| crystal | method | remark | predicted band gap (tail states included) [eV] |
|---|---|---|---|
| amorphous Si0.5Al0.5O1.384N0.244 | ML-DFT (r2SCAN) | a learned potential made the glass | 3.76 |